Learned estimates of DFT results for materials that may not exist (not calculations).

At the ML-HSE06 level, a-S-As-Ge (24 at.% As and 17 at.% Ge, balance S) (remark: a learned potential made the glass) shows a predicted bandgap energy with band tails omitted of 2.83 eV.

According to ML-r2SCAN, a-Si-Sr-O (cation ratio Si:Sr = 97:3) (remark: a learned potential made the glass) has a predicted band gap (tail states included) of 4.87 eV.

According to ML-r²SCAN+D3, a-Te-As-Si (15 at.% As and 14 at.% Si, balance Te) (remark: a learned potential made the glass) has a predicted bandgap energy with band tails omitted of 1.07 eV.

According to ML-HSE06, a-S-Sr (17 at.% Sr, balance S) (remark: a learned potential made the glass) has a predicted bandgap energy with band tails omitted of 2.83 eV.

At the ML-r2SCAN level, amorphous Si83Sc17 oxynitride with 19% N (remark: a learned potential made the glass) shows a predicted band gap (tail states included) of 3.45 eV.

According to ML-r2SCAN, a-Al-Si-La-O (cation ratio Al:Si:La = 49:35:16) (remark: a learned potential made the glass) has a predicted band gap (tail states included) of 4.28 eV.

According to ML-HSE06, amorphous As77Y23 oxynitride with 33% N (remark: a learned potential made the glass) has a predicted band gap (tail states included) of 3.49 eV.

At the ML-r2SCAN level, a-Ga-Al-Sr-O (cation ratio Ga:Al:Sr = 63:29:8) (remark: a learned potential made the glass) shows a predicted band gap (tail states included) of 3.41 eV.

At the ML-r²SCAN+D3 level, Fe-Sb amorphous alloy (23 at.% Sb, balance Fe) (remark: a learned potential made the glass) shows a predicted bandgap energy with band tails omitted of 2.34 eV.

According to ML-HSE06, a-Al-Ta-Si-Sr-O (cation ratio Al:Ta:Si:Sr = 72:16:9:3) (remark: a learned potential made the glass) has a predicted band gap (tail states included) of 5.17 eV.

According to ML-r²SCAN+D3, a-S-Te-Sb-As-Sn (24 at.% Te, 17 at.% Sb, 11 at.% As and 4 at.% Sn, balance S) (remark: a learned potential made the glass) has a predicted bandgap energy with band tails omitted of 1.30 eV.

At the ML-HSE06 level, a-Si19.9Sc9Y8.6O55N7.5 (remark: a learned potential made the glass) shows a predicted band gap (tail states included) of 4.81 eV.